SrFe(PO4)F2 in P2_1/c, (11-2) surface, from the bulk band edges by ML-HSE06 => ionization potential (IP) 8.36 eV